amorphous Si16Sn8Se76 | ML-r²SCAN+D3 (remark: a learned potential made the glass) | predicted E$_g$ excluding tail states 1.64 eV
TlLi$_3$F$_6$ (P31c, no. 159) | ML-hybrid DFT (HSE06) | electronic dielectric constant 2.26
GaGePo (20$\bar{2}$5) surface (R$\bar{3}$m, no. 166) | ML-RPBE | E$_{ad}$ of N using RPBE 1.50 eV
ZrNCl monolayer on a Fe(110) electrode | ML-r²SCAN+rVV10 | unrelaxed work of separation W$_{sep}$ 0.44 J/m2
Cu2S (P43212), F on S's site | ML-r²SCAN with HSE06 band edges (remark: further charges may be stable) | donor level (0/+1) above E$_v$ 1.37 eV
Fm-3m Pt(111) on Pm-3m PrMg(110) | ML-r²SCAN+rVV10 (remark: this method failed a lab check) | ideal work of separation 4.32 J/m2
amorphous Hf–Te–Al–O (27.9 at.% Hf, 4 at.% Te, 1.7 at.% Al and 66.4 at.% O) | ML-r²SCAN+rVV10 (remark: a learned potential made the glass) | density 8.64 g/cm³
Ca3Ge2As4 (P21/c), Sn on As's site | ML-hybrid DFT (HSE06) (remark: further charges may be stable) | acceptor level (-1/0) above E$_v$ 0.50 eV
PrBiPt2O7 (Cc) | ML-DFT (r2SCAN) | formation energy per atom -1.50 eV per atom
amorphous Ti45Al44Hf11 oxide | ML-r²SCAN+rVV10 (remark: a learned potential made the glass) | energy of formation ΔE$_f$ -3.32 eV per atom
KRbHoSbCl4F6 (P3m1) | ML-r²SCAN0 (remark: without LO-TO splitting) | highest-frequency Γ mode without LO–TO splitting 614 cm-1
Si$_7$Bi$_3$As$_5$N$_3$ (R3m, no. 160) | ML-r²SCAN+D4 | bulk modulus B$_0$ 40.7 GPa
orthorhombic GdAlO$_3$(100) deposited on cubic ThO$_2$(111) | ML-r²SCAN+rVV10 with HSE06 band edges (remark: 4f levels left out) | E$_v$(GdAlO$_3$) - E$_v$(ThO$_2$) -0.54 eV
Co(0001) on Pt2Si(100) (ThH2 structure) | ML-r²SCAN+rVV10 (remark: this method failed a lab check) | ideal work of separation 3.61 J/m2
Ba2Sr2Ge2As3 (P-4) | ML-r²SCAN+rVV10 | predicted energy band gap 0.00 eV
tetragonal CoSn$_2$(110) contact to rhombohedral Ga$_2$O$_3$(0001), coincidence cell 3 | ML-r²SCAN+rVV10 with HSE06 band edges (remark: this method failed a lab check) | electron Schottky barrier 1.28 eV